ZnCoO(PO4) (Cc)
functional: ML-r2SCAN+U
distance to the next conduction band of its spin: 0.07 eV